At the ML-hybrid DFT (HSE06) level, Ra3Lu2Mg10NiO15 [P1] shows a predicted Eg (direct) of 2.13 eV. At the ML-GW (G0W0 from r²SCAN) level, TiGe3O8 [Immm] shows a predicted Eg (direct) of 4.09 eV. According to ML-DFT (r2SCAN), Cs2K2AgP2AuO8 [P1, #1] has a predicted Eg (direct) of 3.19 eV. At the ML-hybrid DFT (HSE06) level, Ag2CdO2 [P21/c, #14] shows a predicted Eg (direct) of 1.24 eV. According to ML-hybrid DFT (HSE06), K2ScAlTe4 [I-4] has a predicted Eg (direct) of 2.67 eV. At the ML-r²SCAN+rVV10 level, Y3AsO6 [P3, #143] shows a predicted Eg (direct) of 3.57 eV. According to ML-hybrid DFT (HSE06), FeAl6Sr4Se12 [I-43m, #217] has a predicted Eg (direct) of 2.62 eV. According to ML-DFT (r2SCAN), ErBi2O4F [P4/mmm, #123] (remark: 4f levels left out) has a predicted Eg (direct) of 2.08 eV. According to ML-hybrid DFT (HSE06), BiNiS4 [P-1, #2] has a predicted Eg (direct) of 1.27 eV. At the ML-r²SCAN+rVV10 level, TeBr5 [P-1] shows a predicted Eg (direct) of 1.62 eV. According to ML-hybrid DFT (HSE06), SrLaAsTe [R3m, #160] has a predicted Eg (direct) of 1.85 eV. According to ML-DFT (r2SCAN), TlErF6 [R-3] (remark: 4f levels left out) has a predicted Eg (direct) of 4.56 eV. According to ML-DFT (r2SCAN), Nd5I2O12 [C2/m, #12] (remark: 4f levels left out) has a predicted Eg (direct) of 0.89 eV. At the ML-r²SCAN+rVV10 level, AgMgInSe3 [C2221, #20] shows a predicted Eg (direct) of 1.11 eV. According to ML-hybrid DFT (HSE06), Ag2PtO3 [C2/m, #12] has a predicted Eg (direct) of 1.95 eV. At the ML-rev-vdW-DF2 level, MgMnSc4S8 [R3m] shows a predicted Eg (direct) of 1.03 eV. According to ML-hybrid DFT (HSE06), SrWF5 [Cmc21] has a predicted Eg (direct) of 3.01 eV. According to ML-DFT (r2SCAN), MgGaAlO4 [C2, #5] has a predicted Eg (direct) of 4.19 eV. According to ML-hybrid DFT (HSE06), MnHf3O6 [Cmmm] has a predicted Eg (direct) of 1.11 eV. At the ML-hybrid DFT (HSE06) level, Na3UN3 [I4mm, #107] shows a predicted Eg (direct) of 2.32 eV. According to ML-hybrid DFT (HSE06), Nd2Cd2CuSiAgTe8 [P-1] (remark: 4f levels left out) has a predicted Eg (direct) of 1.42 eV. At the ML-DFT (r2SCAN) level, K2Ni2Si2O7 [P-31m, #162] shows a predicted Eg (direct) of 3.37 eV. According to ML-r²SCAN+U, La4Ni2O7 [C2/m] has a predicted Eg (direct) of 1.04 eV. According to ML-BEEF-vdW, GaUF7 [P42nm, #102] has a predicted Eg (direct) of 1.02 eV.